Calculated results with some random noise added

## cubic Y2O3 (space group Ia-3), Al in place of one Y atom next to Ca replacing an Y atom
approximate HSE06 results
remark: the host may rearrange around Al_Y–Ca_Y(+1); the host may rearrange around Ca_Y(+1)
binding energy at E_F = the host's own trapped hole's level: -0.19 eV

## HfZrO4 (space group Pc), W on the Hf site next to an O interstitial, an ordered alloy
approximate HSE06 results
complex binding energy, W_Hf(0) + O_i(-2) → W_Hf–O_i(-2): 0.57 eV

## 4H-SiC, P atom occupying a C site beside Be substituting for Si
approximate HSE06 results
defect-pair binding energy for Be_Si(0) + P_C(+1) → Be_Si–P_C(+1): 0.93 eV

## β-Ga2O3, substitutional Hf on the Ga site as a nearest neighbour of the V_Ga defect
approximate HSE06 results
remark: Hf_Ga–v_Ga can rearrange into a lower defect
thermodynamic 0/-2 level above the valence band: 2.37 eV

## bulk hexagonal BN, C on B's site next to Si on B's site
approximate HSE06 results
(+1/0) level measured from the valence band maximum: 3.16 eV

## 2H-AlN, substitutional Si on the Al sublattice next to a vacancy on the N site
approximate HSE06 results
remark: Si_Al–v_N(+4) may not be converged
+4/+2 ionization level above the VBM: 0.75 eV

## ZnTe, Cd_Zn bound to a nearest-neighbour Zn vacancy, q = -2, zinc-blende
approximate r2SCAN results
migration barrier (in all three dimensions): 1.25 eV

## monoclinic HfO2, Lu_Hf substitution paired with Sr at a Hf site
approximate HSE06 results
remark: the host may rearrange around Lu_Hf–Sr_Hf(+2); the host may rearrange around Sr_Hf(+2)
defect-pair binding energy for Lu_Hf(0) + Sr_Hf(+2) → Lu_Hf–Sr_Hf(+2): -0.31 eV